Q: What does ML-r2SCAN+rVV10 give for Zr₂MgN₃ in Pnma, orthorhombic?
A: The bulk modulus B is 234 GPa.

Q: What does ML-r2SCAN with HSE06 band edges give for OsB2 on In2AsP(110) (remark: this method failed a lab check)?
A: The n-type Schottky barrier is -0.26 eV.

Q: What does ML-r²SCAN give for AgCaSrF₅ in P4/nmm, tetragonal?
A: The electron effective mass m* is 0.66 m_0.

Q: What does ML-r2SCAN+U give for Mn₂HgCuO₆ in P1, triclinic?
A: The G is 54 GPa.

Task: estimate the ML-r2SCAN+rVV10 with HSE06 band edges result for the ZnCN₂ (110)/LaCuO₂ (01-12) interface.
Answer: valence band step from LaCuO₂ to ZnCN₂ -0.83 eV

Task: estimate the ML model of a dielectric-dependent hybrid + SOC result for a Ca₀.₅Pb₀.₅GeO₃/KNb₀.₅Sb₀.₅O₃ heterostructure on Sr₀.₅Pb₀.₅TiO₃(001) (remark: this method failed a lab check).
Answer: valence band step from KNb₀.₅Sb₀.₅O₃ to Ca₀.₅Pb₀.₅GeO₃ 1.29 eV

Task: estimate the ML-PBE0 result for Te₈Sr₂₃ZrO₃₂ in P4/mmm, tetragonal.
Answer: formation energy per atom -2.37 eV/atom

Task: estimate the ML-r2SCAN+rVV10 result for AuKCl₄ in P2₁/c, monoclinic.
Answer: bulk modulus B 15.9 GPa

Task: estimate the ML-GGA-PBEsol result for SnTi₇O₁₆ in I-4m2, tetragonal (remark: without LO-TO splitting).
Answer: maximum zone-center phonon frequency (no LO-TO splitting) 812 cm^-1

Task: estimate the ML-HSE result for Mo₂HfO₈ in P2/c, monoclinic.
Answer: predicted energy gap 4.25 eV

Q: What does ML-r²SCAN give for a (010)-oriented surface of Pt₃Ge₂Si₄ in C222, orthorhombic?
A: The surface energy is 1.11 J m-2.

Q: What does ML-HSE give for GePd₂O₆ in P-31m, trigonal?
A: The ε_inf is 7.04.